# Values estimated by a neural network for known or invented materials (not calculations)

Q: What does ML-r²SCAN with HSE06's shift give for amorphous Si72P14Co10Y4 oxide (remark: a learned potential made the glass; this method failed a lab check)?
A: The predicted Tauc gap is 5.51 eV.

Q: What does ML-r²SCAN with HSE06's shift give for amorphous Ni51Te49 oxide (remark: a learned potential made the glass; this method failed a lab check)?
A: The predicted Tauc gap is 3.66 eV.

Task: estimate the ML-r²SCAN with HSE06's shift result for HfO₂–La₂O₃ glass (71 mol% HfO₂, 29 mol% La₂O₃) (remark: a learned potential made the glass; this method failed a lab check).
Answer: predicted Tauc gap 5.43 eV

Task: estimate the ML-r²SCAN with HSE06's shift result for B₂O₃–SiO₂–P₂O₅ glass (37 mol% B₂O₃, 51.9 mol% SiO₂, 11.1 mol% P₂O₅) (remark: a learned potential made the glass; this method failed a lab check).
Answer: predicted Tauc gap 7.90 eV